Estimates, from a fitted model

For each compound: ML-estimated band-gap energy [electron-volts]; ML-estimated bulk modulus [GPa]
Ag3SI0.4Br0.6: 1.03 44.5
La3W(BrO2)3: 3.58 83
GeSbSe: 1.23 26.2
Li3BS2.99Se0.01: 3.99 23.1
Mg3Sb1.6Bi0.4: 0.42 41.3
Bi0.99Pb0.01Ag1.75Sb5.75Se11: 0.78 38.3
AsSe0.03S0.97I: 1.97 15.2
As2S: 1.77 13.3
RbMgGe2Cl7: 4.15 13.7
Ba0.25Sr0.75HfO3: 5.82 165
CaGdBiSO3: 2.39 72
Yb3AlZnS7: 2.33 73
Mg4GeS6 [Cc, #9]: 3.49 51
PbTe0.42O0.18Se0.35S0.05: 0.43 45.3
S0.06Te0.94: 0.44 19.9
AlNiSe2 [I-42d, #122]: 1.26 65